Estimates, from a fitted model

# ML-estimated bulk modulus B [GPa]
Eu$_{5}$Mg$_{2}$Sb$_{5}$Ag = 39.7
manganese cobalt tin antimonide (MnCo$_{2}$Sn$_{0.41}$Sb$_{0.59}$) = 164
La-Be-Sn compound La$_{23}$Be$_{7}$Sn$_{4}$ = 39.6
Gd$_{2}$O(SO$_{4}$)$_{2}$ = 84
rubidium samarium copper fluoride (Rb$_{8}$Sm$_{6}$Cu$_{3}$F$_{32}$) = 43.6
sodium calcium fluoride (NaCaF$_{3}$) = 57
Ba2AuBr7 = 20.5
FeAsIr = 176
zirconium nickel nitride (Zr$_{2}$NiN) = 170
Si$_{0.9}$Ge$_{0.1}$N$_{2}$ = 264
NiH$_{2}$SeO$_{5}$ = 54
BaCsF3 (Pm-3m) = 37.0
SbTe$_{2}$As$_{5}$Se$_{3}$S$_{14}$ = 15.2
HgSc₂Se₄ = 69
Al$_{3}$SiY$_{2}$ = 84
Ti$_{4.952}$Al$_{0.248}$Si$_{2.6}$Ge$_{0.2}$ = 136
Gd-Ga-Au compound Gd$_{16}$Ga$_{9}$Au$_{2}$ = 61
Cs1.8K0.2O = 19.3
F$_{4}$Mn$_{0.04}$Ti$_{0.96}$ = 22.5
Hf$_{5}$Ge$_{2.7}$Sn$_{0.3}$ = 135
Pr$_{2}$S$_{0.98}$W$_{0.02}$O$_{2}$ (P-3m1, No. 164) = 111
NdTi3PO10 = 132
nickel cobalt telluride (Ni$_{0.9}$Co$_{0.1}$Te$_{2}$) = 54
Cd$_{4}$Ga$_{5.94}$Al$_{0.06}$SO$_{12}$ = 110
Mn$_{2.43}$Fe$_{0.47}$Ca$_{0.12}$Al$_{1.782}$In$_{0.198}$Ge$_{3}$O$_{12}$ = 174
BaBiBrO$_{2}$ = 40.0
Ca$_{3}$V$_{4}$C$_{2}$O$_{16}$ = 76
Rb2CdI4O16 = 27.4
Rb₂AgGaF₆ = 52
K$_{3}$Sb$_{2}$Br$_{9}$ = 13.7
Ca2NO8Ta3 = 166
strontium iridium ruthenium oxide (Sr$_{4}$IrRuO$_{8}$) = 146